Surrogate-model predictions

{"compound": "zinc-blende GaSb", "system": "complex of the F_Sb substitutional defect and Re substituting for Ga at nearest-neighbour separation", "method": "estimated HSE06", "remark": "shallow levels aren't counted", "depth of the 0/-1 level below the CBM [eV]": 0.08}
{"compound": "Sc2O3", "system": "Ca_Sc-V_Sc pair [-4], bixbyite", "method": "ML-predicted r2SCAN", "migration barrier [eV]": 2.62}
{"compound": "sinoite (Si2N2O)", "system": "nearest-neighbor pair of an extra, interstitial Co atom and a Si_O substitution", "method": "estimated HSE06", "remark": "shallow levels aren't counted", "ε(+1/0) referenced to the valence band edge [eV]": 2.52}
{"compound": "zinc-blende GaAs", "space_group": "F-43m", "system": "substitutional Se on the As site directly beside N at an interstitial site", "method": "ML-estimated HSE06", "binding energy, neutral complex from neutral partners [eV]": 1.33}